{"compound": "monoclinic hafnium pyroarsenate", "space_group": "C2/c, No. 15", "system": "Ta-for-Hf substitution (TaHf)", "method": "ML-hybrid DFT (HSE06)", "remark": "further charges may be stable", "transition level ε(0/1−) measured from the VBM [eV]": 4.50}
{"compound": "barium copper sulfide fluoride", "space_group": "P4/nmm", "system": "dysprosium replacing copper", "method": "ML-DD-RSH-CAM", "remark": "further charges may be stable; 4f levels left out", "transition level ε(0/1−) measured from the VBM [eV]": 3.15}
{"compound": "hexagonal Ca3(BO3)As", "space_group": "P63/mmc, No. 194", "system": "O-on-As antisite (OAs)", "method": "ML-r2SCAN with HSE06 band edges", "remark": "further charges may be stable", "transition level ε(0/1−) measured from the VBM [eV]": 2.50}
{"compound": "SrSnTeO6", "space_group": "P312", "system": "Ga on Sr's site", "method": "ML-r2SCAN with HSE06 band edges", "remark": "further charges may be stable", "transition level ε(0/1−) measured from the VBM [eV]": 3.50}
{"compound": "rhombohedral molybdenum diselenide", "space_group": "R3m, No. 160", "system": "Cr-for-Mo substitution (CrMo)", "method": "ML-hybrid DFT (HSE06)", "remark": "further charges may be stable", "transition level ε(0/1−) measured from the VBM [eV]": 0.57}
{"compound": "tetragonal Al4As3N", "space_group": "I4/mcm, No. 140", "system": "Al-on-N antisite (AlN)", "method": "ML-hybrid DFT (HSE06)", "remark": "further charges may be stable", "transition level ε(0/1−) measured from the VBM [eV]": 0.86}
{"compound": "triclinic CaGeO4", "space_group": "P-1, No. 2", "system": "Ga-for-Ge substitution (GaGe)", "method": "ML-PBE0", "remark": "further charges may be stable", "transition level ε(0/1−) measured from the VBM [eV]": 1.82}
{"compound": "BiInSe3", "space_group": "R3m", "system": "Zn on In's site", "method": "ML-r2SCAN+rVV10 with HSE06 band edges", "remark": "further charges may be stable", "transition level ε(0/1−) measured from the VBM [eV]": 0.00}
{"compound": "monocalcium aluminate-II", "system": "Ti-for-Al substitution (TiAl)", "method": "ML-r2SCAN with HSE06 band edges", "remark": "further charges may be stable", "transition level ε(0/1−) measured from the VBM [eV]": 6.10}
{"compound": "orthorhombic ScNbCo2Sb2", "space_group": "Pmn21, No. 31", "system": "Tb-for-Sc substitution (TbSc)", "method": "ML-hybrid DFT (HSE06)", "remark": "further charges may be stable; 4f levels left out", "transition level ε(0/1−) measured from the VBM [eV]": 1.38}
{"compound": "YAg5Se4", "space_group": "Immm", "system": "As on Se's site", "method": "ML-hybrid DFT (HSE06)", "remark": "further charges may be stable", "transition level ε(0/1−) measured from the VBM [eV]": 0.07}
{"compound": "hexagonal Sr3(BO3)P", "space_group": "P63/mmc, No. 194", "system": "Li-for-Sr substitution (LiSr)", "method": "ML-DD-RSH-CAM", "remark": "further charges may be stable", "transition level ε(0/1−) measured from the VBM [eV]": 0.89}
{"compound": "hexagonal gallium(II) sulfide", "space_group": "P-6m2, No. 187", "system": "Cl-for-S substitution (ClS)", "method": "ML-DD-RSH-CAM", "remark": "further charges may be stable", "transition level ε(0/1−) measured from the VBM [eV]": 2.11}
{"compound": "TbPtSb", "space_group": "F-43m", "system": "C on Sb's site", "method": "ML-hybrid DFT (HSE06)", "remark": "further charges may be stable; 4f levels left out", "transition level ε(0/1−) measured from the VBM [eV]": 0.02}
{"compound": "cubic manganese(II) sulfide", "space_group": "F-43m, No. 216", "system": "S-on-Mn antisite (SMn)", "method": "ML-DD-RSH-CAM", "remark": "further charges may be stable", "transition level ε(0/1−) measured from the VBM [eV]": 2.46}
{"compound": "DyTaO4", "space_group": "C2/c", "system": "Dy on Ta's site", "method": "ML-hybrid DFT (HSE06)", "remark": "further charges may be stable; 4f levels left out", "transition level ε(0/1−) measured from the VBM [eV]": 0.86}
{"compound": "tetragonal Ag2HgO2", "space_group": "I4/mmm, No. 139", "system": "Li-for-Hg substitution (LiHg)", "method": "ML-DD-RSH-CAM", "remark": "further charges may be stable", "transition level ε(0/1−) measured from the VBM [eV]": 0.89}
{"compound": "zinc-blende magnesium telluride", "system": "Li-for-Mg substitution (LiMg)", "method": "ML-r2SCAN+rVV10 with HSE06 band edges", "remark": "further charges may be stable", "transition level ε(0/1−) measured from the VBM [eV]": 0.79}
{"compound": "rhombohedral InRhF6", "space_group": "R-3, No. 148", "system": "vacant F site (VF)", "method": "ML-DD-RSH-CAM", "remark": "further charges may be stable", "transition level ε(0/1−) measured from the VBM [eV]": 6.12}
{"compound": "orthorhombic calcium hafnate", "space_group": "Pnma, No. 62", "system": "F-for-O substitution (FO)", "method": "ML-r2SCAN with HSE06 band edges", "remark": "further charges may be stable", "transition level ε(0/1−) measured from the VBM [eV]": 6.03}
{"compound": "SrTeO4", "space_group": "Pbcn", "system": "Li on Sr's site", "method": "ML-r2SCAN with HSE06 band edges", "remark": "further charges may be stable", "transition level ε(0/1−) measured from the VBM [eV]": 1.73}
{"compound": "ScWN3", "space_group": "R3c", "system": "Eu on Sc's site", "method": "ML-r2SCAN with HSE06 band edges", "remark": "further charges may be stable", "transition level ε(0/1−) measured from the VBM [eV]": 1.96}
{"compound": "cubic double perovskite barium zinc tungstate", "system": "Zn-on-W antisite (ZnW)", "method": "ML-hybrid DFT (HSE06)", "remark": "further charges may be stable", "transition level ε(0/1−) measured from the VBM [eV]": 1.14}
{"compound": "NaYSiS4", "space_group": "P21", "system": "S on Na's site", "method": "ML-r2SCAN+rVV10 with HSE06 band edges", "remark": "further charges may be stable", "transition level ε(0/1−) measured from the VBM [eV]": 1.26}